Estimates, from a fitted model

For each compound: ML-estimated Young's modulus [gigapascals]; ML-estimated characteristic Debye temperature [K]; ML-estimated bulk modulus [gigapascals]; ML-estimated volume per atom [Å³]; ML-estimated enthalpy of formation [eV/atom]
Ti0.98In0.02 = 120 402 104 17.66 -0.04
La0.4Y0.6O1.926 = 166 443 145 14.07 -3.4
Cr4Tc2O13 = 240 606 189 10.21 -1.9
ZrTiHfNbC5W = 453 621 263 11.53 -0.80
Co5SiSb2 = 187 340 161 13.50 -0.24
Nb0.48Co2.52 = 228 435 202 12.12 -0.11
Ta0.08Al0.88Ni3.02Pt0.02 = 217 458 184 11.47 -0.41
Mo0.68W0.32C = 601 732 374 10.31 -0.23
Zr0.91Y0.09O1.971 = 213 547 183 11.60 -3.8
ZnGaAsS = 100 333 75 21.3 -0.69
Hf2SnGe [P63/mmc] = 146 262 128 20.1 -0.63
TiTaFe = 202 335 192 15.12 -0.21
Tb2HgO4 = 113 275 119 15.24 -2.9
Ti6AlGeC4 = 311 731 166 12.45 -0.9
HfCAuN = 169 268 168 13.32 -0.61
Mo2Si0.1B0.9 = 398 555 300 12.26 -0.35
Zr0.8755Na0.1545Se2 = 47.9 202 42.2 25.3 -1.4
GdLiN2 = 166 419 100 12.14 -1.1
CsZn2 = 19.1 127 17.1 31.6 -0.05
Ta2PtC = 302 325 293 13.80 -0.67
AlAgSeO [P4/nmm] = 77 257 73 16.48 -1.5
ZrTaTiNbPtC5 = 338 499 261 11.51 -0.65
SrRuS3 = 85 294 84 19.50 -1.2
HfNbTaTiPdC5 = 333 498 255 11.31 -0.65
MoSCl4 = 16.2 160 11.3 26.3 -0.8
Ti0.2052Hf0.1548Ta0.43V0.21C = 481 603 275 10.87 -0.8
Co5As3 = 175 352 155 12.72 -0.24
Co5Ni4Pt = 222 407 202 11.42 -0.07
Ti0.8Sn0.2C = 232 584 163 11.95 -0.51
Ba0.781Eu0.22TiO2.87 = 206 448 138 12.79 -3.5
Y3Cu1.2Ag1.8As4 = 110 287 82 20.5 -1.0
As7Co6 = 190 387 142 13.83 -0.30